{"formula": "(100) K1 Mn4 Pt4 surface", "sg": "I422", "xc": "ML-RPBE", "CH3 adsorption energy using the revised PBE functional of Hammer, Hansen and Nørskov [eV]": 0.72}
{"formula": "ZrCd3C4", "sg": "I4/mmm", "case": "(100) surface", "xc": "ML-r²SCAN", "meta-GGA (r2SCAN) adsorption energy for *H [eV]": -0.25}
{"formula": "YAg2Sn2", "sg": "I4/mmm", "case": "(105) surface", "xc": "ML-RPBE", "adsorption energy of atomic hydrogen at the GGA-RPBE level [eV]": 0.13}
{"formula": "NbGe", "sg": "Fm-3m", "case": "(110) surface", "xc": "ML-r²SCAN", "meta-GGA (r2SCAN) adsorption energy for *N [eV]": -0.96}
{"formula": "(112) Rh2 Si1 Zr1 surface", "sg": "I4/mmm", "xc": "ML-BEEF-vdW, on RPBE's structures", "E_ads(H) from BEEF-vdW [eV]": -0.38}
{"formula": "(3-1-24) ordered MnTe0.4S0.6 surface", "sg": "R3", "xc": "ML-RPBE", "adsorption energy of atomic hydrogen at the GGA-RPBE level [eV]": 0.58}
{"formula": "(111) Cd2 Cu13 Sn3 surface", "sg": "I-4m2", "xc": "ML-RPBE", "adsorption energy of atomic nitrogen at the GGA-RPBE level [eV]": 1.22}
{"formula": "(010) As2 S7 surface", "sg": "P-1", "xc": "an ML model of the study of adsorption in HSE06 (starting from r2SCAN's structures)", "hybrid-DFT (HSE06) adsorption energy for *N [eV]": 1.88}
{"formula": "(0001) F1 N16 Si8 W4 surface", "sg": "P63/mmc", "xc": "ML-r²SCAN", "meta-GGA (r2SCAN) adsorption energy for *O [eV]": 2.89}
{"formula": "(112) Nb1 Ti2 surface", "sg": "I4/mmm", "xc": "an ML model of the study of adsorption in HSE06+D4 (starting from r2SCAN's structures)", "ΔE_ads(H2O) at the HSE06-D4 level [eV]": -1.13}
{"formula": "(111) Au1 B2 Zr1 surface", "sg": "P4/mmm", "xc": "ML-r²SCAN", "meta-GGA (r2SCAN) adsorption energy for *N [eV]": -1.35}
{"formula": "(110) Ir1 Mn1 Nd1 Si2 surface", "sg": "I-4m2", "xc": "an ML model of the study of adsorption in HSE06+D4 (starting from r2SCAN's structures)", "ΔE_ads(CO) at the HSE06-D4 level [eV]": -2.08}
{"formula": "Ba4Cu3SiSn7", "sg": "R3c", "case": "(11-20) surface", "xc": "ML-RPBE", "CO adsorption energy using the revised PBE functional of Hammer, Hansen and Nørskov [eV]": -0.65}
{"formula": "(201) Fe1 Ga2 O8 Sr1 V1 surface", "sg": "P42/n", "xc": "an ML model of the study of adsorption in HSE06 (starting from r2SCAN's structures)", "HSE06 adsorption energy of OH [eV]": 1.06}
{"formula": "(20-1) Mo1 Nb2 Te4 surface", "sg": "P21/m", "xc": "an ML model of the study of adsorption in HSE06 (starting from r2SCAN's structures)", "HSE06 adsorption energy of HCOO [eV]": -1.12}
{"formula": "(31-1) Hf1 Lu6 N10 Ti8 surface", "sg": "C2/m", "xc": "an ML model of the study of adsorption in HSE06 (starting from r2SCAN's structures)", "hybrid-DFT (HSE06) adsorption energy for *H [eV]": -1.11}
{"formula": "HfPd6Cu2", "sg": "C2/m", "case": "(001) surface", "xc": "ML-r²SCAN", "meta-GGA (r2SCAN) adsorption energy for *H [eV]": -0.55}
{"formula": "Ni2CuGa", "sg": "I4/mmm", "case": "(301) surface", "xc": "an ML model of the study of adsorption in HSE06+D4 (starting from r2SCAN's structures)", "HSE06-D4 E_ad of H [eV]": -0.87}
{"formula": "(001) dinickel germanide surface", "sg": "P4/nmm", "xc": "ML-RPBE", "adsorption energy of atomic hydrogen at the GGA-RPBE level [eV]": 0.00}
{"formula": "Ta2SiC", "sg": "P63/mmc", "case": "(10-10) surface", "xc": "ML-RPBE", "adsorption energy of atomic hydrogen at the GGA-RPBE level [eV]": -0.50}
{"formula": "(10-1) Be1 Mg2 O3 surface", "sg": "Pm", "xc": "an ML model of the study of adsorption in HSE06 (starting from r2SCAN's structures)", "HSE06 adsorption energy of OH [eV]": 1.35}
{"formula": "(111) Am1 O9 Sb3 surface", "sg": "Cmcm", "xc": "ML-r²SCAN", "*H2O adsorption energy ΔE from r2SCAN [eV]": -1.21}
{"formula": "(201) Sn1 Th2 Zn2 surface", "sg": "P4/mbm", "xc": "ML-RPBE", "adsorption energy of atomic nitrogen at the GGA-RPBE level [eV]": -2.02}
{"formula": "(211) Co1 Pd1 surface", "sg": "Pm-3m", "xc": "ML-RPBE", "OH adsorption energy using the revised PBE functional of Hammer, Hansen and Nørskov [eV]": -0.07}